Estimates, from a fitted model

Columns: ML-estimated electrical resistivity [μΩ cm]; ML-estimated melting point [K]
SrRh2Ga9 | 34.2 1100
TaCr2P2 | 115 1900
PrVSb6 | 107 1100
In0.9Bi0.1 | 34.2 400
HoFeNi4 | 36.5 1600
Ce3TiSi5 | 107 1900
NbSnAs | 236 1600
TiV2 (Fd-3m) | 77 1700
Fe3O | 105 1400
Ga0.01Ru0.99P | 267 1700
As4Pd5 | 81 1100
Bi0.97Ge0.03 | 113 520
Te2Ir3Pb2 | 180 1300
ScTa6Sn6 | 120 1800
MgScZn | 41.4 1200
ZrFe2Ge2 | 148 1600
Ta6C5 | 54 3400
YbRu2Sn | 38.4 1900
MgSi | 43.7 1200
Co2Pd | 8.1 1600
Nb5Ge0.3Si2.7 | 52 2600
InCe3Ge0.0934C0.8406N0.025 | 188 1500
LaV0.04Cr0.96Sb3 | 106 1300
LaCuAsO | 343 1800
Lu(Fe2Si)2 | 187 1700
Mo3Ru4In13 | 160 1300
Ta2Pd | 35.3 2200
Ce3Ga4Ge6 | 71 1200
Ni7Ir | 10.7 1700
Ce3La0.7In0.3O0.87 | 94 1400
KRe2O6 | 57 1500
Ge3W2 | 78 1800